Estimated by a model fitted to DFT

crystal; method; remark; result
NbRu(101)/KErTe2(0001); ML-r²SCAN+rVV10; this method failed a lab check: work of separation; ideal work of separation (W_sep) 0.37 J/m²
P42/mnm CrO2(101) on Cmcm Pd3Te2(010); ML-r²SCAN+rVV10; -; ideal work of separation (W_sep) 1.15 J/m²
CaWO4(112) (scheelite type) with a Ce(001) overlayer; ML-r²SCAN+rVV10; this method failed a lab check: a work of adhesion's change between two substrates; separation work 1.5 J/m²
Ca(111)/BeS(110); ML-r²SCAN+rVV10; this method failed a lab check: work of separation; ideal work of separation (W_sep) 0.74 J/m²